crystal  symmetry  case  theory  min(ET − EV, EC − ET) for the deepest defect level [eV]
ZnBeGe2N4  No. 7  Ti-on-Ge substitution  ML-r2SCAN, against HSE06's band edges  0.57
ScSCl  Pmmn  Ca on Sc's site  ML-r2SCAN+rVV10, against HSE06's band edges  0.482
Mg2ZnS3  No. 9  Li-on-Zn substitution  ML-r2SCAN, against HSE06's band edges  0.84
BiTaO4  No. 52  Co interstitial defect  ML-r2SCAN, against HSE06's band edges  2.16
ZnTiO3  No. 161  Y-on-Ti substitution  ML-r2SCAN, against HSE06's band edges  0.58
GaAl2N3  No. 36  O-on-N substitution  ML-r2SCAN+rVV10, against HSE06's band edges  0.72
CuBe2GaTe4  No. 121  Cl interstitial defect  ML-r2SCAN+rVV10, against HSE06's band edges  0.61
SbP3Se6  P21/m  interstitial S  ML-r2SCAN+rVV10, against HSE06's band edges  0.363
B4C  No. 8  H interstitial defect  ML-r2SCAN, against HSE06's band edges  1.35
Ca12Al14O33  No. 82  Au interstitial defect  ML-r2SCAN, against HSE06's band edges  0.90
orthorhombic MgSnN2  -  Cu-on-Sn substitution  ML-r2SCAN+rVV10, against HSE06's band edges  0.92
PbS3  P21/m  interstitial Na  ML-r2SCAN+rVV10, against HSE06's band edges  0.164